Estimates for ideal, clean interfaces

When a cubic sodium sulfide (111)/cubic potassium oxide (111) stack is calculated with surrogate r2SCAN+rVV10, the work of separation is 0.7 J m⁻².